Machine-learning estimates, not calculations

Calculations on the complex formed by a C-for-Hf substitution and a Lu-for-Hf substitution in o-hafnium(IV) oxide [Pca2<sub>1</sub>, #29] with ML-predicted hybrid DFT (HSE06) (remark: shallow levels aren't counted) yield a (0/-1) CTL above the VBM of 1.2 eV.
Calculations on Ti on C's site next to interstitial Ni in 4H-SiC [P63mc] with ML-estimated hybrid DFT (HSE06) (remark: shallow levels aren't counted) yield a (+2/+1) CTL above the VBM of 0.73 eV.
Calculations on the complex formed by a Pd substitutional and a Sb substitutional in Si (elemental silicon) with ML-estimated hybrid DFT (HSE06) yield a binding energy of the complex (isolated defects minus complex) for (Pd<sub>Si</sub>-Sb<sub>Si</sub>)<sup>+1</sup> formed from Pd<sub>Si</sub><sup>0</sup> + Sb<sub>Si</sub><sup>+1</sup> of 0.23 eV.